Q: What does ML-r2SCAN with spin–orbit coupling give for SeSr<sub>6</sub>Te<sub>5</sub> (No. 12)?
A: The valence spin splitting is 0.00 meV.

Task: estimate the ML-r2SCAN with spin–orbit coupling result for C6H8Be2F6N4 (C2/c).
Answer: valence spin splitting 0.00 meV

Q: What does ML-r2SCAN with spin–orbit coupling give for Bi<sub>3</sub>I<sub>2</sub>KO<sub>4</sub> (No. 38)?
A: The valence spin splitting is 26.46 meV.

Task: estimate the ML-r2SCAN with spin–orbit coupling result for InRb<sub>3</sub>S<sub>3</sub> (No. 12).
Answer: valence spin splitting 0.00 meV

Task: estimate the ML-r2SCAN with spin–orbit coupling result for C<sub>30</sub>H<sub>32</sub>N<sub>2</sub>O<sub>2</sub>Se<sub>2</sub>Ge<sub>2</sub> (No. 2).
Answer: valence spin splitting 0.00 meV

Q: What does ML-r2SCAN with spin–orbit coupling give for ZnZrGeO5 (C2/c)?
A: The valence spin splitting is 0.00 meV.

Task: estimate the ML-r2SCAN with spin–orbit coupling result for Ba3(UO2)2(P2O7)(PO4)2 (Cmcm).
Answer: valence spin splitting 0.00 meV

Task: estimate the ML-r2SCAN with spin–orbit coupling result for C<sub>12</sub>H<sub>10</sub>ClNO<sub>2</sub>As (No. 2).
Answer: valence spin splitting 0.00 meV

Task: estimate the ML-r2SCAN with spin–orbit coupling result for BaN<sub>2</sub>O<sub>2</sub>Se<sub>2</sub> (No. 15).
Answer: valence spin splitting 0.00 meV

Task: estimate the ML-r2SCAN with spin–orbit coupling result for At<sub>6</sub>Ba<sub>4</sub>Sr<sub>2</sub>Te<sub>3</sub> (No. 164).
Answer: valence spin splitting 0.00 meV

Q: What does ML-r2SCAN with spin–orbit coupling give for K3Ti(O2)2Cl3 (Cmcm)?
A: The valence spin splitting is 0.00 meV.

Q: What does ML-r2SCAN with spin–orbit coupling give for As<sub>3</sub>Mg<sub>2</sub>PSn<sub>2</sub> (No. 5)?
A: The valence spin splitting is 0.42 meV.

Task: estimate the ML-r2SCAN with spin–orbit coupling result for Ca<sub>2</sub>GaO<sub>6</sub>Sb (No. 14).
Answer: valence spin splitting 0.00 meV

Task: estimate the ML-r2SCAN with spin–orbit coupling result for In16H18As4S2 (P21/c).
Answer: valence spin splitting 0.00 meV

Task: estimate the ML-r2SCAN with spin–orbit coupling result for Sc2Se2ICl (Pmm2).
Answer: valence spin splitting 0.00 meV

Q: What does ML-r2SCAN with spin–orbit coupling give for BaRaCr4H4O12 (P-1)?
A: The valence spin splitting is 0.00 meV.

Task: estimate the ML-r2SCAN with spin–orbit coupling result for H<sub>5</sub>N<sub>9</sub>OZr<sub>2</sub> (No. 14).
Answer: valence spin splitting 0.00 meV

Q: What does ML-r2SCAN with spin–orbit coupling give for CaKO<sub>4</sub>V (No. 63)?
A: The valence spin splitting is 0.00 meV.

Task: estimate the ML-r2SCAN with spin–orbit coupling result for H<sub>3</sub>KLi<sub>2</sub>S<sub>3</sub> (No. 11).
Answer: valence spin splitting 0.00 meV

Q: What does ML-r2SCAN with spin–orbit coupling give for Mg<sub>4</sub>N<sub>4</sub>Ti (No. 2)?
A: The valence spin splitting is 0.00 meV.

Task: estimate the ML-r2SCAN with spin–orbit coupling result for F<sub>6</sub>K<sub>2</sub>Te (No. 159).
Answer: valence spin splitting 1.29 meV

Task: estimate the ML-r2SCAN with spin–orbit coupling result for HfO<sub>6</sub>Si<sub>2</sub> (No. 15).
Answer: valence spin splitting 0.00 meV

Q: What does ML-r2SCAN with spin–orbit coupling give for Ba<sub>7</sub>N<sub>16</sub>W<sub>4</sub>Zn<sub>5</sub> (No. 4)?
A: The valence spin splitting is 0.25 meV.

Q: What does ML-r2SCAN with spin–orbit coupling give for BaCaS<sub>2</sub> (No. 194)?
A: The valence spin splitting is 0.00 meV.